Estimates, from a fitted model

Each compound, then its ML-estimated melting point T_m [K]
Y₂La₃K₉Cs₃I₂₇, 873
SnEuAg2Se4 [Ama2], 1077
LiSeZrN [Pnma, orthorhombic], 1760
TeCl2O, 398
potassium lanthanum fluoride K₂LaF₅ [Pnma, orthorhombic], 1163
rubidium lanthanum bismuth fluoride Rb₃LaBi₂F₁₂, 996
YTeBr, 1459
ordered Mg₀.₅Zn₀.₅, 830
ZnSm₃S₃O₉F₅, 1121
Sr₅P₃F, 1713
rubidium magnesium gallium sulfide RbMg₆Ga₇S₁₇, 1310
CuCr₂Nd₂SO₉, 1642
AuSb, 720
ZrAu₂ intermetallic, 1910
NaGd3O5, 2227
Ag₆Fe₂Ba₃Rb₂O₁₀, 1226
WFe intermetallic, 2105
Na2ReF6, 829
indium oxide In₄O, 589
AsIr, 1616
sodium erbium chloride Na₉Er₄Cl₂₁, 872
SbMg, 999
zinc arsenide Zn₂As [I4/mmm, tetragonal], 896
RhIn₂ intermetallic, 1220